# Properties predicted by machine learning for materials that may not exist (not calculations)

Calculations on the CaFe2O4-type SrY2O4 (001)/tetragonal Ca2ZnN2 (001) interface with ML-r2SCAN+rVV10 (remark: this method failed a lab check) yield a work of separation of 1.01 J/m².
Calculations on the monoclinic NbAs2 (20-1)/cubic NbO (110) interface, coincidence cell 3 with ML-r2SCAN+rVV10 (remark: this method failed a lab check) yield a work of separation of 2.07 J/m².
With ML-r2SCAN+rVV10, we obtain for the cubic Ge (100)/α-Pa (110) interface (remark: this method failed a lab check) a work of separation of 2.70 J/m².
Calculations on the tetragonal SnO2 (110)/orthorhombic MoO3 (100) interface with ML-r2SCAN+rVV10 (remark: this method failed a lab check) yield a work of separation of 0.37 J/m².
Calculations on the tetragonal ZnF2 (100)/orthorhombic TcP3 (100) interface with ML-r2SCAN+rVV10 (remark: this method failed a lab check) yield a work of separation of 0.94 J/m².
Calculations on Cmcm Ta3N5(001) on I-42d CuGaSe2(110) with ML-r2SCAN+rVV10 (remark: this method failed a lab check) yield a work of separation of 1.10 J/m².
With ML-r2SCAN+rVV10, we obtain for the rock-salt NiO (100)/monoclinic HfS3 (001) interface (remark: this method failed a lab check) a work of separation of 0.57 J/m².
With ML-r2SCAN+rVV10, we obtain for the α-NdB3O6 (10-1)/cubic KMgF3 (110) interface (remark: this method failed a lab check) a work of separation of 0.85 J/m².
Calculations on the bcc Nb (110)/hexagonal MoSe2 (0001) interface with ML-r2SCAN+rVV10 (remark: this method failed a lab check) yield a work of separation of 1.50 J/m².
With ML-r2SCAN+rVV10, we obtain for the tetragonal ZrSiSe (001)/cubic Si (100) interface, coincidence cell 3 (remark: this method failed a lab check) a work of separation of 0.70 J/m².
Calculations on the rhombohedral RbLuO2 (0001)/zinc-blende AlSb (110) interface with ML-r2SCAN+rVV10 (remark: this method failed a lab check) yield a work of separation of 0.30 J/m².
Calculations on Fm-3m CaTe(100) on I-42d CuInS2(110) with ML-r2SCAN+rVV10 (remark: this method failed a lab check) yield a work of separation of 0.47 J/m².
With ML-r2SCAN+rVV10, we obtain for the orthorhombic KO (111)/cubic GaP (110) interface (remark: this method failed a lab check) a work of separation of 0.28 J/m².
With ML-r2SCAN+rVV10, we obtain for the cubic GaSb (110)/tetragonal Mo3B2 (100) interface (remark: this method failed a lab check) a work of separation of 2.75 J/m².
Calculations on the L10 MnPt (110)/monoclinic ZrO2 (110) interface with ML-r2SCAN+rVV10 (remark: this method failed a lab check) yield a work of separation of 1.65 J/m².
Calculations on C2/m MgMoO4(110) on I4/mmm TiH2(101) with ML-r2SCAN+rVV10 (remark: this method failed a lab check) yield a work of separation of 0.87 J/m².
Calculations on the tetragonal Sn (100)/orthorhombic Sc2S3 (001) interface with ML-r2SCAN+rVV10 (remark: this method failed a lab check) yield a work of separation of 0.56 J/m².
With ML-r2SCAN+rVV10, we obtain for the rhombohedral RbLaO2 (10-14)/cubic BaSnO3 (100) interface (remark: this method failed a lab check) a work of separation of 2.46 J/m².
Calculations on the monoclinic Ta2O5 (110)/monoclinic SrBi2O4 (100) interface with ML-r2SCAN+rVV10 (remark: this method failed a lab check) yield a work of separation of 0.90 J/m².
Calculations on the cubic SrF2 (110)/rhombohedral BaSnF6 (11-20) interface with ML-r2SCAN+rVV10 (remark: this method failed a lab check) yield a work of separation of 0.57 J/m².
Calculations on P42/mnm TaO2(100) on Pmn21 Cu2CdGeS4(110) with ML-r2SCAN+rVV10 (remark: this method failed a lab check) yield a work of separation of 0.56 J/m².
Calculations on C2/m TaAs2(10-1) on P6/mmm ZrB2(10-11) with ML-r2SCAN+rVV10 (remark: this method failed a lab check) yield a work of separation of 2.00 J/m².
Calculations on the monoclinic As2S3 (010)/trigonal Li2ZrF6 (20-21) interface with ML-r2SCAN+rVV10 (remark: this method failed a lab check) yield a work of separation of 0.19 J/m².
Calculations on the cubic TaIr3 (100)/CaCu5-type YCo5 (11-21) interface with ML-r2SCAN+rVV10 (remark: this method failed a lab check) yield a work of separation of 5.19 J/m².